Q: What does ML-r2SCAN with HSE06 band edges give for K vacancy in K2TaSbO6 [Fm-3m] (in the growth that favours it most) (remark: further charges may be stable)?
A: The energy of formation for net charge 0 with the electron chemical potential at the VBM is 2.22 eV.

Task: estimate the ML-r2SCAN+U result for V4Pt3O12 [Im-3].
Answer: C_abs/V of a small sphere in water (700–1350 nm) 7.04 μm²/μm³